ML-DD-RSH-CAM gives a Rh dopant on a La site (RhLa) in LaNpN3 in Pnma (remark: further charges may be stable) a charge-state transition level (+/0) referenced to the VBM of 0.68 eV.

ML-r2SCAN with HSE06 band edges gives a N antisite on the In site (NIn) in In11O15N in P1 (remark: further charges may be stable) a charge-state transition level (+/0) referenced to the VBM of 1.12 eV.

ML-DD-RSH-CAM gives a N antisite on the Ga site (NGa) in GaNO4 in I41/amd (remark: further charges may be stable) a charge-state transition level (+/0) referenced to the VBM of 2.48 eV.

ML-r2SCAN with HSE06 band edges predicts that a vacant O site (VO) in KLiWO4 in Cc (remark: further charges may be stable) has a charge-state transition level (+/0) referenced to the VBM of 3.14 eV.

ML-DFT-HSE06 gives a La dopant on a Ca site (LaCa) in SrCaGe in Pnma (remark: further charges may be stable) a charge-state transition level (+/0) referenced to the VBM of 0.85 eV.

ML-r2SCAN with HSE06 band edges gives Sb on Sn's site in Er3CuSnS7 in P63 (remark: further charges may be stable; 4f levels left out) a charge-state transition level (+/0) referenced to the VBM of 1.24 eV.

ML-r2SCAN with HSE06 band edges gives W on Hf's site in HfGeO4 in P2/c (remark: further charges may be stable) a charge-state transition level (+/0) referenced to the VBM of 3.48 eV.

ML-DD-RSH-CAM predicts that Cl on S's site in NdPS in Pnma (remark: further charges may be stable; 4f levels left out) has a charge-state transition level (+/0) referenced to the VBM of 0.73 eV.

ML-r2SCAN with HSE06 band edges predicts that O on F's site in NaRhF5 in C2/c (remark: further charges may be stable) has a charge-state transition level (+/0) referenced to the VBM of 0.62 eV.

ML-DFT-HSE06 gives a Be dopant on a Na site (BeNa) in NaErO2 in C2/c (remark: further charges may be stable; 4f levels left out) a charge-state transition level (+/0) referenced to the VBM of 5.29 eV.

ML-DD-RSH-CAM gives a Mo dopant on a vanadium site (Mo(V)) in ScVO4 in I41/amd (remark: further charges may be stable) a charge-state transition level (+/0) referenced to the VBM of 4.33 eV.

ML-DFT-HSE06 predicts that a N dopant on an O site (NO) in Ca6TiO8 in Fm-3m (remark: further charges may be stable) has a charge-state transition level (+/0) referenced to the VBM of 1.51 eV.